Rough figures, taken from calculations and perturbed at random

[approximate HSE06] rutile germanium(IV) oxide (space group No. 136), In hopping between interstitial positions, q=+3 (remark: In r2SCAN a form with the displaced host atom further from the guest, or the host further rearranged, lies up to 0.5 eV below the lowest compact form): migration energy (Em) parallel to [0 0 1] = 1.08 eV
[approximate HSE06] HfSiO4 (space group I41/amd), Al on Si's site next to Ti on Hf's site: E_CBM - E(−/2−) = 2.51 eV
[approximate HSE06] hafnium zirconate (space group No. 7), Al–Sc defect pair (Al_Zr–Sc_Hf), atomically ordered alloy (remark: the host may rearrange around Al_Zr–Sc_Hf(0); Al_Zr–Sc_Hf can rearrange into a lower defect): E_bind (isolated defects minus complex) for (Al_Zr–Sc_Hf)× formed from Al_Zr× + Sc_Hf× = 1.78 eV
[approximate HSE06] magnesium monoxide, Al–vacancy defect pair (Al_Mg–V_Mg): E_bind (isolated defects minus complex) for (Al_Mg–V_Mg)× formed from Al_Mg• + V_Mg′ = 0.71 eV